Within ML-r²SCAN, amorphous Ta45Ge30Mg25 oxynitride with 40% N (remark: a learned potential made the glass) is found to have an energy of formation (E_form) of -1.95 eV/atom.
Within ML-r²SCAN+D3, amorphous As23Ge7S49Se21 (remark: a learned potential made the glass) is found to have an energy of formation (E_form) of -0.06 eV/atom.